| crystal | symmetry | method | high-frequency dielectric constant |
|---|---|---|---|
| thallium(III) chloride (TlCl3) | #160 | ML-hybrid DFT (HSE06) | 3.6 |